## CrPt$_5$Se [P4/mmm]
ML-DFT-r2SCAN results
mean sound speed: 2.10 km/s